Values estimated by a neural network for known or invented materials

CdGeSbAs (Cc) by ML-r²SCAN+rVV10 → vibrational free energy at 50 K 25 meV per atom
sodium orthotantalate (Na₃TaO₄) (C2/m) by ML-DFT-r2SCAN → vibrational free energy at 50 K 60 meV per atom
La₃SbS₃ (Pnma) by ML-DFT-r2SCAN → vibrational free energy at 50 K 27 meV per atom
Th2Cr3MoS12O4 (P-3m1) by ML-DFT-r2SCAN → vibrational free energy at 50 K 50 meV per atom
V₁₂CrGe₃ (Pmmm) by ML-DFT-r2SCAN → vibrational free energy at 50 K 40 meV per atom
La₂BiVSe₅ (Pnma) by ML-DFT-r2SCAN → vibrational free energy at 50 K 22 meV per atom
CoB₃O₆ (R3) by ML-r²SCAN+U → vibrational free energy at 50 K 124 meV per atom
Nd2Ag2O2SeS (P4mm) by ML-DFT-r2SCAN → vibrational free energy at 50 K 35 meV per atom
Sr₄ZrPb₃O₁₂ (R-3m) by ML-DFT-r2SCAN → vibrational free energy at 50 K 50 meV per atom
FrCsYBiSe4 (P63/mmc) by ML-r²SCAN+rVV10 → vibrational free energy at 50 K 17 meV per atom
La₂CaPtO₆ (R-3) by ML-DFT-r2SCAN → vibrational free energy at 50 K 57 meV per atom
BaCaSn₂Te₂O₁₂ (P312) by ML-DFT-r2SCAN → vibrational free energy at 50 K 70 meV per atom
SmMgPd (P-62m) by ML-DFT-r2SCAN → vibrational free energy at 50 K 23 meV per atom
KGd₂CsS₄ (C2) by ML-DFT-r2SCAN → vibrational free energy at 50 K 28 meV per atom
MgNiAl₂ (Cmcm) by ML-DFT-r2SCAN → vibrational free energy at 50 K 44 meV per atom
CuFe₂(PO₄)₂ (P-1) by ML-r²SCAN+U → vibrational free energy at 50 K 86 meV per atom
Ag2BeGeSeTe3 (Cm) by ML-DFT-r2SCAN → vibrational free energy at 50 K 26 meV per atom
NiMn₄O₈ (R-3m) by ML-r²SCAN+U → vibrational free energy at 50 K 73 meV per atom
Mg₆PtO₈ (R-3m) by ML-DFT-r2SCAN → vibrational free energy at 50 K 74 meV per atom
Mg2Ge2SeS3 (R3m) by ML-r²SCAN+rVV10 → vibrational free energy at 50 K 34 meV per atom
Y6NiGe2 (P-62m) by ML-DFT-r2SCAN → vibrational free energy at 50 K 22 meV per atom
Sr₂Mn(PO₄)₂ (C2/m) by ML-DFT-r2SCAN → vibrational free energy at 50 K 81 meV per atom
Ti8PtSn2 (C2/m) by ML-DFT-r2SCAN → vibrational free energy at 50 K 33 meV per atom
CdCrF₆ (R-3) by ML-r²SCAN+U → vibrational free energy at 50 K 52 meV per atom